At the ML-DFT-r2SCAN level, AlGaSb2(001) contacted by Ta5B6 shows a γ_int of 1.6 J/m^2.